We used a machine-learned model to estimate what the named method would give for every value below; these are not calculations or measurements. Some random noise has been added.

The value we adopt for the ML-r2SCAN+rVV10 work of adhesion (energy per area to part the interface into relaxed surfaces, leaving the impurity where the energy is lower) of the W (110)/ZrN (001) interface with carbon at 7.2 atoms per nm² (remark: this method has passed no lab check, and failed one on pairs that react) is 3.6 J m⁻².
Modelling the Sb_Ga-Bi_Ga associate in GaAs (gallium arsenide) with ML-HSE06, one finds that the pair binding energy for neutral pair from neutral constituents (> 0 is attractive) is about 0.8 eV.
We report the ML-HSE06 binding energy (positive if they attract) (between neutral defects) for S incorporated on the Ge sublattice next to Na incorporated on the Si sublattice in zinc-blende Si$_{0.5}$Ge$_{0.5}$ (F$\bar{4}$3m, an ordered alloy) as about 3.4 eV.
Checked the ML-HSE06 Eb for neutral defects (positive = bound) for a complex of a Sb-for-Te substitution and a Br-for-Te substitution (Sb_Te–Br_Te) in zinc telluride and got 1.5 eV.
ML-r2SCAN segregation energy (final minus initial energy as the dopant leaves the semiconductor interior for the best interface site) for chromium at an interstitial site at the interface between Be and SiGe (100) (remark: an idealized interface): -1.48 eV.
The relaxed work of separation (cost per unit area of detaching the film, with the impurity on the more favourable face) for a film of NiAl (110) on Ni2Si (210) with a sheet density of 2.4e14 phosphorus atoms per cm² at the interface (remark: this method has passed no lab check, and failed one on pairs that react), according to ML-r2SCAN+rVV10, is 2.87 J m⁻².
Note on an interstitial niobium atom at the interface that Ge (100) forms with Er3Si5 (remark: an idealized interface): interfacial segregation energy (energy at the preferred interface site, taking the semiconductor interior as zero) with ML-r2SCAN is about -2.4 eV.
ML-r2SCAN | Ni (001) bonded to N-terminated ε-TaN-type TaN (11-21) with a sheet density of 3.8e14 oxygen atoms per cm² in between (remark: not checked against measurements) | work of separation | 1.9 J m⁻²
Based on ML-HSE06, the incremental binding energy (separate cluster and interstitial minus the combined complex, all neutral) for a monovacancy with three Sn substituted in its first shell in diamond-cubic germanium (No. 227) after capturing the iron interstitial is estimated at 2.0 eV.
In this work, the binding energy (positive if they attract) (between neutral defects) for the Cl interstitial adjacent to an As dopant on an O site in tetragonal SrTiO3 at the ML-HSE06 level is 1.9 eV.
Note that the ML-r2SCAN+rVV10 relaxed adhesion energy (work per area to split the interface, minimized over which surface keeps the impurity) for the Sn (100)/CaF2 (111) junction incorporating boron at a dose of 7.9e14 cm^-2 (remark: this method failed a lab check: a work of adhesion's change between two substrates) is about 0.2 J m⁻².
In ML-r2SCAN, the interfacial segregation energy (energy at the preferred interface site, taking the semiconductor interior as zero) associated with an extra tantalum atom between lattice sites at the Si (111) face beneath a layer of Cu (fcc) (remark: an idealized interface) is -1.4 eV.
With the ML-r2SCAN functional, the minimum segregation energy (interface minus semiconductor interior, at the most favourable site) for phosphorus substituting for Ge at the YSi/Ge (100) interface (remark: an idealized interface) works out to about -1.7 eV.
Entry for the In–Ru complex (In_Si–Ru_i) in zinc-blende SiGe (ordered alloy): ML-HSE06 binding energy for neutral defects (energy cost of separating the pair) = 1.1 eV.
At the ML-r2SCAN level, the interfacial segregation energy for nitrogen at a site normally held by Si at the Si (100) face beneath a layer of Mg (remark: an idealized interface) is -2.83 eV.
